- ZrPt3/c-BN(001) Schottky junction: ML-r2SCAN with HSE06 band edges (remark: this method failed a lab check) Schottky barrier height for electrons 3.56 eV
- Pm-3m SmRh(110)/Pnnm iron diselenide (010) interface: ML-r2SCAN+rVV10 (remark: this method failed a lab check) work per unit area to separate the interface into two free surfaces 2.26 J/m^2
- F1 La1 O1 in R-3m, rhombohedral, F diffusion via vacancies, ion charge: -1, path: the easiest: ML-r2SCAN on a learned potential's paths E_mig 0.68 eV
- (11-1) Hf1 Mg1 Na2 O12 S1 V2 surface in Cc, monoclinic: ML-r²SCAN surface formation energy 0.67 J/m^2